In place of calculations or measurements, all entries below give a machine-learned model's estimate of what the named method would yield. Some random noise has been added.

Q: What is the estimated HSE06 pair binding energy (neutral charge states, negative if unbound) for a single Pd atom replacing Si next to H occupying one Si site in SiGe, ordered as zinc blende (the real alloy is random)? A: 1.1 eV.
Estimated HSE06 | the Mg_Ge substitutional defect and a vacancy on the Ge sublattice in adjacent positions in the SiGe (F-43m) lattice | pairing energy (isolated neutral defects minus neutral pair, positive if bound) | 1.8 eV
In the case of the RuAl(110)/α-MoB-type WB(112) boundary decorated with N at 7.8 atoms per nm² (remark: not checked against measurements), the relaxed film-substrate work of separation from estimated r2SCAN is 2.3 J/m2.
Evaluating the dopant segregation energy (positive if the dopant prefers the semiconductor interior to every interface site) for substitutional In on the Si site at the VGe2 (CrSi2 type)/SiGe(001) interface (remark: an idealized interface) with estimated r2SCAN gives -1.0 eV.
With the estimated HSE06 functional, the binding energy (cost of moving the two defects far apart, all species neutral) for SiGe with substitutional Re on the Si site sitting right next to the Ge vacancy works out to about 2.2 eV.
Estimated HSE06 predicts the pairing energy (isolated neutral defects minus neutral pair, positive if bound) for an interstitial Li atom next to a single vanadium atom replacing Ge in SiGe, ordered as zinc blende (the real alloy is random) to be 0.9 eV.
The estimated r2SCAN+rVV10 data give the work of separation (relaxed separated slabs minus the joined interface, per unit area, with the impurity on its preferred side) for In(101) on FeB-type TiSi(210) with a sheet density of 4.8e14 C atoms per cm² trapped beneath the film (remark: this method has passed no lab check, and failed one on pairs that react) as 1.2 J/m².
The short answer is that the estimated HSE06 neutral binding energy (referenced to the two isolated neutral defects, positive if pairing is favoured) for the Sc interstitial in the first coordination shell of substitutional S on the Ge site in SiGe (F-43m) is about 1.8 eV.
The best-site segregation energy (interface minus semiconductor interior) that estimated r2SCAN assigns to interstitial Cu sitting between the Zn film and the Si(001) surface (remark: an idealized interface) is -1.85 eV.
Applied to a single Cu interstitial as a nearest neighbour of P at a site normally held by Si in zircon, ZrSiO4 (remark: all defects neutral), estimated HSE06 gives the binding energy as 0.53 eV.
[estimated HSE06] The neutral-pair binding energy (positive when the pair is more stable than its separate neutral parts) for the 1NN complex of substitutional C on the S site with the Bi-on-S substitution in bulk 2H-MoS2 is 0.5 eV.
